Machine-learning estimates, not calculations

Q: What does ML-predicted r²SCAN+rVV10 give for the titanium aluminum carbide 312 (0001) (P6_3/mmc)/erbium (10-11) (P6_3/mmc) interface?
A: The work of separation is 3.18 J/m².

Q: What does ML-predicted r²SCAN+rVV10 give for P63/mmc Zr(0001) on Pm-3n V3Si(111)?
A: The work of separation is 4.3 J/m².

Q: What does ML-predicted r²SCAN+rVV10 give for the HoMg (100) (Pm-3m)/barium oxide (100) (Fm-3m) interface (remark: this method failed a lab check: work of separation)?
A: The work of separation is 1.74 J/m².

Q: What does ML-predicted r²SCAN+rVV10 give for the YbHg (110) (Pm-3m)/CaPtO3 (110) (Cmcm) interface (remark: this method failed a lab check: work of separation)?
A: The work of separation is 4.08 J/m².

Task: estimate the ML-predicted r²SCAN+rVV10 result for the Ta5B6 (111) (Cmmm)/dysprosium (10-10) (P6_3/mmc) interface.
Answer: work of separation 3.55 J/m²

Task: estimate the ML-predicted r²SCAN+rVV10 result for the lithium chloride (100) (Fm-3m)/thorium diselenide (101) (Pnma) interface.
Answer: work of separation 0.13 J/m²

Q: What does ML-predicted r²SCAN+rVV10 give for the cobalt (110) (Fm-3m)/chromium aluminum carbide (0001) (P6_3/mmc) interface?
A: The work of separation is 5.15 J/m².

Q: What does ML-predicted r²SCAN+rVV10 give for the hafnium silicate (101) (I4_1/amd)/cadmium telluride (110) (F-43m) interface?
A: The work of separation is 0.47 J/m².

Q: What does ML-predicted r²SCAN+rVV10 give for P-62m Pd2Ge(10-10) on Fm-3m SnTe(110) (remark: this method failed a lab check: work of separation)?
A: The work of separation is 1.49 J/m².

Task: estimate the ML-predicted r²SCAN+rVV10 result for P63/mmc Cd(0001) on P6/mmm CoSn(10-10).
Answer: work of separation 1.78 J/m²

Task: estimate the ML-predicted r²SCAN+rVV10 result for the thorium monophosphide (100) (Fm-3m)/TmIn3 (100) (Pm-3m) interface.
Answer: work of separation 1.51 J/m²

Q: What does ML-predicted r²SCAN+rVV10 give for the niobium carbide (100) (Fm-3m)/sodium yttrium sulfide (10-11) (R-3m) interface (remark: this method failed a lab check: work of separation)?
A: The work of separation is 0.47 J/m².

Q: What does ML-predicted r²SCAN+rVV10 give for the sodium magnesium fluoride (010) (Pnma)/tungsten trioxide (001) (P4/nmm) interface?
A: The work of separation is 0.4 J/m².

Task: estimate the ML-predicted r²SCAN+rVV10 result for the Mo3Te4 (11-20) (R-3)/molybdenum diphosphide (111) (Cmc2_1) interface.
Answer: work of separation 0.86 J/m²

Q: What does ML-predicted r²SCAN+rVV10 give for the YbIn (111) (Pm-3m)/Ni2In3 (10-10) (P-3m1) interface?
A: The work of separation is 2.46 J/m².

Task: estimate the ML-predicted r²SCAN+rVV10 result for the zirconium ditelluride (0001) (P-3m1)/PtAl (111) (P2_13) interface.
Answer: work of separation 1.32 J/m²

Q: What does ML-predicted r²SCAN+rVV10 give for the tungsten (111) (Im-3m)/LaPd3 (111) (Pm-3m) interface?
A: The work of separation is 3.31 J/m².

Q: What does ML-predicted r²SCAN+rVV10 give for a titanium (0001)/Mo-ended molybdenum diboride (0001) stack (remark: this method has passed no lab check, and failed one on pairs that react)?
A: The work of separation is 4.75 J/m².

Task: estimate the ML-predicted r²SCAN+rVV10 result for the titanium carbide (100) (Fm-3m)/potassium bromide (100) (Fm-3m) interface (remark: this method failed a lab check: work of separation).
Answer: work of separation 0.27 J/m²

Q: What does ML-predicted r²SCAN+rVV10 give for the Ta5B6 (010) (Cmmm)/NaInSe2 (11-20) (R-3m) interface (remark: this method failed a lab check: work of separation)?
A: The work of separation is 1.49 J/m².

Task: estimate the ML-predicted r²SCAN+rVV10 result for an iron (110)/zinc fluoride (100) stack (remark: this method has passed no lab check, and failed one on pairs that react).
Answer: work of separation 1.31 J/m²

Task: estimate the ML-predicted r²SCAN+rVV10 result for P-6m2 TaN(11-20) on R-3c NaNO3(0001) (remark: this method failed a lab check: work of separation).
Answer: work of separation 3.41 J/m²

Task: estimate the ML-predicted r²SCAN+rVV10 result for the magnesium fluoride (100) (P4_2/mnm)/bismuth oxyfluoride (001) (P4/nmm) interface.
Answer: work of separation 0.62 J/m²

Q: What does ML-predicted r²SCAN+rVV10 give for the Pd7Se4 (100) (P2_12_12)/ruthenium aluminide (100) (Pm-3m) interface?
A: The work of separation is 3.6 J/m².